{"compound": "Bi₇FeAl₇EuO₂₄", "space_group": "P1̄, No. 2", "method": "ML-r²SCAN+rVV10", "ΔE_f [eV atom⁻¹]": -2.38}
{"compound": "Ca₇Mo₄O₁₉ (calcium molybdenum oxide)", "space_group": "C2/m, No. 12", "method": "ML-HSE", "ΔE_f [eV atom⁻¹]": -2.56}